These calculated values have been blurred a little, so none is exact

At the approximate r2SCAN level, Fe interstitial in charge state 0 in HfO2 (polar orthorhombic, unpaired electrons: 2) shows a diffusion barrier (along [0 0 1]) of 1.64 eV.